Estimates from a network trained on simulations for possibly hypothetical materials (not simulated directly)

We ran an ML model of the study of adsorption in HSE06 (starting from r2SCAN's structures) on a (021) slab of Ba1 O9 Ru3 [P2$_{1}$/m, #11] and found that its adsorption energy of H by HSE06 is -1.92 eV.

We ran ML-r2SCAN on Mo1 Ni6 Zn1 [P6$_{3}$cm, #185] and found that its shear modulus is 95 GPa.

We ran ML-r2SCAN+rVV10 on Ge1 Mn3 O4 [Pmn2$_{1}$, #31] and found that its bulk modulus is 69 GPa.

When C$_{10}$H$_{18}$F$_{2}$O$_{8}$Zn [P2$_{1}$/c, #14] is calculated with ML-HSE06, the predicted band gap is 6.09 eV.